Estimates, from a fitted model

Columns: ML-estimated volume per atom [Å³]; ML-estimated energy of formation [eV per atom]
IrIn 16.5 -0.20
AgAsSe2F6 (C2/c, monoclinic) 16.8 -1.57
FeAl3 14.7 -0.28
La1.9Al0.1CeO5 16.1 -3.75
K2NaInCl6 (Fm-3m) 27 -1.92
Tl2B12F12 (Fm-3, cubic) 14.4 -1.84
SmH5S2O8 10.9 -1.64
NaFeSe2 24 -0.73
Cu5Ge4H2O14 11.3 -1.40
Mg4Ga4GeSe12 25 -0.98
MgNi2Cl6 21 -1.41
Li3LuN6O18 12.0 -0.99
NaLa2WO6 13.5 -3.02
CdP2C2H10F4 10.7 -0.79
Sr2Li2FeP3O12 12.0 -2.76
H10AuN6Cl 9.7 -0.01
Fe2VHSe5 19.7 -0.48
CsAgSiO3 18.1 -2.14
Rb3AlP2 33 -0.64
Cd2H10Se2O3N2 (Cmc21, orthorhombic) 11.8 -0.65
Ag7Au5S6 20 -0.09
BaMgH4O4 10.4 -1.95
K2CaGeO4 16.3 -2.38
Rb3GeF7 17.3 -2.95
CoGeO2 12.2 -1.35
Fe7P8I6Ag2 (C2/m, monoclinic) 21 -0.30
CaH4C6S2NCl 13.9 -0.28
Na4Ca3HgSe4O18 14.0 -1.77
Ca2ZnSi2Ag2S8 21 -1.16
LaRuGa 21 -0.58
Ge6Pd5Zr4 16.7 -0.86
Fe0.97Mn0.03 (Fm-3m, cubic) 11.9 0.03